Crystal; Symmetry; Functional; T_D derived from the average phonon frequency [K]
Fr2CoSe2; Ibam; ML-r²SCAN+rVV10; 188